## ruthenium diselenide (space group Pa-3, cubic)
ML-DFT (r2SCAN) results
static dielectric constant: 21.0

## RaH12CN19 (space group Pmmn, orthorhombic)
ML-DFT (r2SCAN) results
static dielectric constant: 5.14

## Zn9Cd3Mo4O24 (space group R-3)
ML-r2SCAN+rVV10 results
static dielectric constant: 14.0

## PaAlMn2O6 (space group P21/m, monoclinic)
ML-r2SCAN, with HSE06's ε∞ results
static dielectric constant: 21.7